Approximate values from a learned model.

K$_3$O$_4$Sb (space group P2/c), (10-1) surface, from the bulk band edges / ML-DFT-HSE06 / ionization energy 4.8 eV
MnCr7N12 (space group Cm), (023) surface / ML-DFT-r2SCAN / E$_{surf}$ 1.7 J/m²
two-layer LaS$_3$ slab / ML-r2SCAN+rVV10 (remark: this method failed a lab check) / work of separation W$_{sep}$ 0.30 J/m²
YNiCu2 (space group Cmcm), (111) surface / ML-DFT-r2SCAN / S adsorption energy (r2SCAN) -2.8 eV